Estimates, from a fitted model

For each compound: ML-estimated highest phonon frequency [cm^-1]; ML-estimated bulk modulus [GPa]; ML-estimated formation energy [eV/atom]
Lu2S0.98Cl0.02O2 (space group P-3m1, No. 164): 500, 133, -3.6
Mg1.2Cr1.8O4: 687, 191, -2.7
MnNbF7: 694, 13.0, -3.1
RbAs(GeO3)3: 1014, 72, -1.9
MnCaV2O7: 924, 75, -2.6
H4PO5: 3448, 24.3, -1.6
SmNb2Ga4: 279, 114, -0.50
MnGa2Ge4H16S4N4: 2047, 22.3, -0.30
LaCoSe3: 243, 67, -1.3
RbP3: 610, 12.9, -0.33
BIO: 1626, 12.9, -1.4
Mg2V2Te7: 298, 34.8, -0.53
Sm2S3O12: 1271, 53, -2.4
ordered K0.5Li3.5GeO4: 829, 67, -2.2
barium zirconium selenide: 258, 61, -1.9
RbCPO: 2021, 15.3, -0.9
ScNi3C: 636, 170, -0.40
Na3DyInClO4: 616, 64, -2.4
HgAsS3: 419, 25.6, -0.18
Ba3CaFe2S9: 437, 44.3, -1.5
scandium(III) selenide: 284, 56, -1.9
Er0.0275Dy0.5225Ag0.35I2: 162, 17.1, -1.3
MnSnH24C6Te12O6: 2811, 12.6, -0.33
ZrGe2Ru2 (space group I4/mmm, No. 139): 323, 171, -0.63